At the ML-r²SCAN and r²SCAN+rVV10 level, As12Cd6Sn5 [I-43m, cubic] shows an ε(0) of 17.4. At the ML-DFT (r2SCAN) level, ErMnNi4 [F-43m, cubic] shows an unscreened plasma frequency of 3.63 eV. According to ML-r²SCAN+rVV10 with HSE06 band edges, the Cc Cu2SiSe3(010)/Pm-3m LaAlO3(110) interface has a VBO (Cu2SiSe3 relative to LaAlO3) of 3.53 eV. According to ML-DFT (r2SCAN), BaF8Y2 [I-42m, tetragonal] has an ε(0) of 9.5.